Surrogate-model predictions

With estimated r²SCAN+rVV10, we obtain for I4/mmm VNi3(001) on I-42d CdSiAs2(110) (remark: this method failed a lab check: work of separation) a work of separation W_sep of 2.9 J m-2.